ML-r2SCAN meta-GGA predicts that the (0001) surface of Ti2Co3Sn in P-3m1 has an E_vac − E_F of 4.43 eV.
ML-r2SCAN meta-GGA predicts that the Pt₃V/SiO₂ interface (remark: a learned potential made the glass; this method failed a lab check) has an effective metal work function of 4.86 eV.
ML-r2SCAN+rVV10 predicts that non-crystalline Zn₀.₅₇Ga₀.₁₈In₀.₁₃W₀.₁₂O₁.₃₉₅ (remark: a learned potential made the glass) has a volumetric mass density of 6.02 g/cm^3.
ML-r2SCAN meta-GGA predicts that Sr6LaMn(BO3)6 in P-1 (at 300 K) has a lattice thermal conductivity without isotope scattering of 1.77 W/m-K.
ML-r2SCAN meta-GGA gives the (11-1) surface of AlNbO4 in P21/c a surface energy σ of 0.96 J m-2.
ML-r2SCAN meta-GGA predicts that MnTa2Si4N9 in P3m1 has an estimated energy band gap of 0.00 eV.
ML-r2SCAN+rVV10 with HSE06 band edges gives Sb (0001) on top of TeO₂ (101) a barrier height Φ_Bn of 1.66 eV.
ML-HSE06 with spin–orbit coupling gives In0.0625Ga0.9375As0.6875P0.3125/Zn0.3125Cd0.5625Mg0.125S on GaAs(110) (remark: this method failed a lab check) a CBM of Zn₀.₃₁₂₅Cd₀.₅₆₂₅Mg₀.₁₂₅S relative to In₀.₀₆₂₅Ga₀.₉₃₇₅As₀.₆₈₇₅P₀.₃₁₂₅ of -0.31 eV.
ML-r2SCAN meta-GGA gives non-crystalline Ta₀.₆₃La₀.₂₈Zr₀.₀₉O₂.₁₇₅ (remark: a learned potential made the glass) a static dielectric constant ε_0 of 20.5.
ML-r2SCAN+U and HSE06 gives triclinic MnCo₃F₁₂ in P1̄, #2 a static ε_r of 7.1.
ML-r2SCAN with HSE06 band edges predicts that As on W's site in InW2O5(AsO4) in P212121 (in the growth that favours it most) (remark: further charges may be stable) has a formation energy with the Fermi level at midgap of 1.36 eV.
ML-r2SCAN+rVV10 gives Sn as a dilute alloying solute in rhombohedral Bi in R3̄m, #166 a solution enthalpy referenced to the pure solute element of 0.24 eV.
ML-r2SCAN+rVV10 gives monolayer GaS on Sn(100) an unrelaxed work of separation W_sep of 0.30 J m-2.
ML-r2SCAN+rVV10 gives orthorhombic SF₄ in P2₁2₁2₁, #19 a shear modulus G of 5.0 GPa.
ML-r2SCAN+rVV10 predicts that amorphous Y44Al34Ti22 oxide (remark: a learned potential made the glass) has a formation energy of -3.56 eV atom⁻¹.
ML-HSE06 hybrid DFT gives a Liᵢ center in cubic Sn₃N₄ in Fd3̄m, #227 (remark: further charges may be stable) a donor level (1+/0) above E_v of 1.60 eV.
ML-r2SCAN meta-GGA predicts that the (110) surface of PrNi2Cu3 in Imm2 has a surface energy σ of 1.58 J m-2.
ML-r2SCAN meta-GGA predicts that monoclinic GaAgNi₃La(001) in P2/m, #10 has a DFT-r2SCAN NH₃ adsorption energy of -0.85 eV.
ML-r2SCAN with HSE06's shift predicts that non-crystalline Ge₀.₄₄Zn₀.₂₅Sn₀.₁₇In₀.₁₄O₁.₆₈ (remark: a learned potential made the glass; this method failed a lab check) has an estimated optical band gap E_g from the Tauc plot of 2.92 eV.
ML-r2SCAN meta-GGA gives KCrTiS4 in Cm a heat of formation of -1.40 eV atom⁻¹.
ML-HSE06 hybrid DFT predicts that triclinic Ti₂BiKO₆ in P1̄, #2 has an optical dielectric constant of 4.14.
ML-r2SCAN meta-GGA predicts that NiV3S6 in R3m has a heat of formation of -0.99 eV atom⁻¹.
ML-r2SCAN meta-GGA gives a-Zr₀.₇₅Cu₀.₂₅ (remark: a learned potential made the glass) a volumetric mass density of 6.89 g/cm^3.
ML-r2SCAN+rVV10 predicts that Nb3SI7 in R3m has an estimated energy band gap of 0.75 eV.